Estimates for ideal, clean interfaces

* Pd(111)/monoclinic HfZrO4(001) [ferroelectric hafnia (100)] interface: ML-predicted r2SCAN+rVV10 (remark: this method failed a lab check: work of separation) interface separation energy 1.41 J m⁻²
* Na(110)/CsBr(100) interface: ML-predicted r2SCAN+rVV10 (remark: this method failed a lab check: work of separation) interface separation energy 0.2 J m⁻²
* TaN(10-11) [P-62m]/NbAs2(20-1) interface: ML-predicted r2SCAN+rVV10 interface separation energy 2.21 J m⁻²
* R-3m CdCl2(0001) on Fm-3m CaO(100): ML-predicted r2SCAN+rVV10 interface separation energy 0.33 J m⁻²
* ScPd3(110)/CuInO2(11-20) interface: ML-predicted r2SCAN+rVV10 (remark: this method failed a lab check: work of separation) interface separation energy 2.88 J m⁻²
* Tl(0001)/Nb2C(011) interface: ML-predicted r2SCAN+rVV10 interface separation energy 1.73 J m⁻²
* C2/c Cu6Sn5(110) on Pm-3m VTc(100): ML-predicted r2SCAN+rVV10 interface separation energy 3.74 J m⁻²
* TiN(100)/MnSb(10-10) interface: ML-predicted r2SCAN+rVV10 interface separation energy 0.8 J m⁻²
* Ag(110)/Ta3B2(100) interface: ML-predicted r2SCAN+rVV10 interface separation energy 2.69 J m⁻²
* WTe2(001)/Nb2AlC(0001) interface: ML-predicted r2SCAN+rVV10 interface separation energy 1.95 J m⁻²
* Mn3Ga(001)/TmTl(111) interface: ML-predicted r2SCAN+rVV10 interface separation energy 2.33 J m⁻²
* Pnma PtSi(100) on C2/m CuAl(001): ML-predicted r2SCAN+rVV10 interface separation energy 2.95 J m⁻²
* PtSn2(111)/SnSe(100) [Pnma] interface: ML-predicted r2SCAN+rVV10 (remark: this method failed a lab check: work of separation) interface separation energy 0.56 J m⁻²
* Mg(10-11)/Pr2O2Se(01-11) interface: ML-predicted r2SCAN+rVV10 (remark: this method failed a lab check: work of separation) interface separation energy 0.86 J m⁻²
* P63/mmc MoSe2(0001) on P-3m1 Mg3Sb2(0001): ML-predicted r2SCAN+rVV10 interface separation energy 0.45 J m⁻²
* NiSi2(111)/TiS3(001) interface: ML-predicted r2SCAN+rVV10 (remark: this method failed a lab check: work of separation) interface separation energy 0.68 J m⁻²
* Ti(0001) on rock salt-structured NaCl(001): ML-predicted r2SCAN+rVV10 (remark: this method failed a lab check: a work of adhesion's change between two substrates) work of interfacial separation per unit area 0.55 J m⁻²
* Y(0001) on Fe2P-structured Pd2Si(11−21): ML-predicted r2SCAN+rVV10 (remark: this method has passed no lab check, and failed one on pairs that react) work of interfacial separation per unit area 3.29 J m⁻²
* YAg(111)/Pb(100) interface: ML-predicted r2SCAN+rVV10 interface separation energy 1.78 J m⁻²
* ScPt(110)/Ta3B2(100) interface: ML-predicted r2SCAN+rVV10 interface separation energy 3.46 J m⁻²
* Pd2B(010)/Sn(101) interface: ML-predicted r2SCAN+rVV10 interface separation energy 2.14 J m⁻²
* P63/mmc Tl(10-10) on Fm-3m HoS(100): ML-predicted r2SCAN+rVV10 interface separation energy 0.9 J m⁻²
* SrTiO3(110)/NaYS2(10-14) interface: ML-predicted r2SCAN+rVV10 interface separation energy 0.9 J m⁻²
* MoP2(010)/Cu(110) interface: ML-predicted r2SCAN+rVV10 interface separation energy 2.19 J m⁻²